Formula, Space group, Functional, Highest plasma frequency ωp in any direction [eV]
Ir2Pd2Sb, "P4/mbm, tetragonal", ML-r²SCAN, 4.47
Mn7PtN2, P4/mmm, ML-r²SCAN, 3.22
BiFGeMg4, "Cmcm, orthorhombic", ML-r2SCAN+rVV10, 2.57
In4Ta5V15Zr16, "Cm, monoclinic", ML-r²SCAN, 1.91
lanthanum(II) chloride, "I4/mmm, tetragonal", ML-r2SCAN+rVV10, 3.38
Ga5Mo2, "P4/mbm, tetragonal", ML-r²SCAN, 3.49
Ni3Zn, "Cmmm, orthorhombic", ML-r²SCAN, 6.19
Nd5Bi4Te, I4/m, ML-r2SCAN+rVV10, 3.11
BiLi2S3, "Immm, orthorhombic", ML-r²SCAN, 4.21
HfTi2NiIr2Al3, Amm2, ML-r²SCAN, 2.24
Ag15Au6GaInPd7, "Amm2, orthorhombic", ML-r²SCAN, 6.34
Au3B4Fe3N3Y6, "Cmcm, orthorhombic", ML-r²SCAN, 2.80
La2Ni4P3Zn, "P-4m2, tetragonal", ML-r²SCAN, 4.00
Bi3Mg3MnSi2, "P-62m, hexagonal", ML-r²SCAN, 4.09
Zr4Fe3Pd, Pmmm, ML-r²SCAN, 4.89
B6CrLiNb, "P6_3/mmc, hexagonal", ML-r²SCAN, 3.36
AsInNi2, "Pbcm, orthorhombic", ML-r²SCAN, 5.21
B4Be4Cr2W, "I4/mmm, tetragonal", ML-r²SCAN, 2.96
C3Ca12N9Th4, "C2/m, monoclinic", ML-r2SCAN+rVV10, 1.47
Ba3LaSr2Y2, "P-3m1, trigonal", ML-r²SCAN, 1.79
BaGa2In4, I4mm, ML-r²SCAN, 5.38
Cr2MnRh6, "C2/m, monoclinic", ML-r²SCAN, 3.55
HfMnZn2, P3m1, ML-r²SCAN, 3.04
AuCu4Ga2, "R-3m, rhombohedral", ML-r²SCAN, 7.76
IrLaSb, "P-62m, hexagonal", ML-r²SCAN, 2.72
Nb4Rh3, "P6/mmm, hexagonal", ML-r²SCAN, 5.41
Mn8Ti2VZr, "Pmmn, orthorhombic", ML-r²SCAN, 2.17
Al2Y3Zn, "P-3m1, trigonal", ML-r²SCAN, 3.28
Ba15Be4Bi15Cu6, "Pm, monoclinic", ML-r2SCAN+rVV10, 1.88
CoSc5Sn2, "Pbam, orthorhombic", ML-r²SCAN, 1.92
Ca5Pd6Rh3Y10, "P3m1, trigonal", ML-r²SCAN, 2.18
Al2PdRhTh4, "R-3m, rhombohedral", ML-r²SCAN, 3.41